ML-DFT (PBEsol) gives intermetallic ScIr3 in #139 an electrical resistivity at 300 K of 33.0 μΩ cm.

ML-DFT (r2SCAN) predicts that PtV3C4 (platinum vanadium carbide) in #187 has an electrical resistivity at 300 K of 27.0 μΩ cm.

ML-DFT (r2SCAN) gives Rh4Zn3Sb in I4/mmm an electrical resistivity at 300 K of 4.9 μΩ cm.

ML-DFT (r2SCAN) predicts that ScPt2Au2 in Pm-3m has an electrical resistivity at 300 K of 12.5 μΩ cm.

ML-DFT (r2SCAN) predicts that intermetallic Y2Cu5Bi in #83 has an electrical resistivity at 300 K of 31.6 μΩ cm.

ML-DFT (PBEsol) gives Y2Rh6B (yttrium rhodium boride) in #225 an electrical resistivity at 300 K of 12.7 μΩ cm.

ML-DFT (r2SCAN) gives YCo2Sb2 in P4/nmm an electrical resistivity at 300 K of 36.4 μΩ cm.

ML-DFT (r2SCAN) gives Mo2TcC2 (molybdenum technetium carbide) in #71 an electrical resistivity at 300 K of 26.8 μΩ cm.